Machine-learning estimates, not calculations

polar orthorhombic HfO2, As substituting for Hf with the F_O substitutional defect as its nearest neighbour / ML-estimated HSE06 (remark: shallow levels aren't counted) / -2/-4 transition level relative to the CBM (downward) 0.69 eV